At the ML-r2SCAN+rVV10 level, monoclinic CuC4ONH7Cl(010) (space group C2/m) (from the bulk band edges) shows an electron affinity χ of 2.61 eV.